Estimates, from a fitted model

Just to confirm, the room-temperature ML-estimated lattice constant c of AgBa3IrO6 (R-3c, no. 167) is 12.7 Å.